Estimated by a model fitted to DFT

## film of cubic K2Se(111) on trigonal MgI2(0001)
estimated r²SCAN+rVV10 results
work of separation: 0.16 J/m²

## R-3m KLuS2(10-14) on R-3m RbTmS2(10-14)
estimated r²SCAN+rVV10 results
work of separation: 1.13 J/m²

## film of rhombohedral LaAlO3(11-20) on cubic K2S(110)
estimated r²SCAN+rVV10 results
work of separation: 0.76 J/m²

## film of rhombohedral B(10-11) on orthorhombic CsS(010)
estimated r²SCAN+rVV10 results
work of separation: 1.18 J/m²

## film of cubic K(100) on orthorhombic Sr2In2O5(100)
estimated r²SCAN+rVV10 results
remark: this method failed a lab check: work of separation
work of separation: 2.12 J/m²

## film of cubic Nb3Sn(110) on hexagonal TiB2(0001)
estimated r²SCAN+rVV10 results
work of separation: 6.45 J/m²

## film of orthorhombic NaAlF4(010) on cubic C(100)
estimated r²SCAN+rVV10 results
work of separation: 0.29 J/m²

## film of cubic PbTe(100) on cubic Li3Sb(100)
estimated r²SCAN+rVV10 results
work of separation: 0.99 J/m²

## P4132 Mo3Al2C(110) on Pm-3m CoAl(110)
estimated r²SCAN+rVV10 results
work of separation: 3.8 J/m²

## Pt(001)/MgB2(10−11) interface
estimated r²SCAN+rVV10 results
remark: this method has passed no lab check, and failed one on pairs that react
work of separation: 4.19 J/m²

## film of cubic Rh2P(110) on orthorhombic CoGe2(201)
estimated r²SCAN+rVV10 results
work of separation: 2.89 J/m²

## Au(111)/VB(111) interface
estimated r²SCAN+rVV10 results
remark: this method has passed no lab check, and failed one on pairs that react
work of separation: 3.01 J/m²

## film of hexagonal YB2(11-20) on cubic Co2MnSi(110)
estimated r²SCAN+rVV10 results
work of separation: 3.21 J/m²

## film of orthorhombic CaSO4(100) on tetragonal CuBSe2(101)
estimated r²SCAN+rVV10 results
work of separation: 0.39 J/m²

## NiAl(110)/CaO(110) interface
estimated r²SCAN+rVV10 results
remark: this method failed a lab check: a work of adhesion's change between two substrates
work of separation: 1.62 J/m²

## film of cubic LaNi2(110) on hexagonal Os(0001)
estimated r²SCAN+rVV10 results
work of separation: 4 J/m²

## film of cubic RuSi(100) on tetragonal SnO2(100)
estimated r²SCAN+rVV10 results
work of separation: 1.98 J/m²

## Sr(001)/tungsten carbide-structured TaN(10−10) interface
estimated r²SCAN+rVV10 results
remark: this method has passed no lab check, and failed one on pairs that react
work of separation: 1.89 J/m²

## film of cubic TiC(100) on rhombohedral Zr3O(11-23)
estimated r²SCAN+rVV10 results
work of separation: 3.74 J/m²

## Pm-3m LuPd(100) on Pna21 MgGeN2(100)
estimated r²SCAN+rVV10 results
remark: this method failed a lab check: work of separation
work of separation: 2.91 J/m²

## film of cubic HfB12(100) on hexagonal Co(0001)
estimated r²SCAN+rVV10 results
work of separation: 4.76 J/m²

## P63/mmc Tc(10-10) on P63/mmc Re(0001)
estimated r²SCAN+rVV10 results
work of separation: 5.46 J/m²

## film of orthorhombic RuB2(110) on tetragonal WO3(001)
estimated r²SCAN+rVV10 results
remark: this method failed a lab check: work of separation
work of separation: 1.23 J/m²

## F-43m LuNiSb(110) on Fm-3m Cs2TeCl6(110)
estimated r²SCAN+rVV10 results
work of separation: 1.49 J/m²